Neural-network predictions (not first-principles results)

[ML-r2SCAN] N2H8CrO4 (space group C2/m, no. 12): electronic polarizability = 12 Å³ per formula unit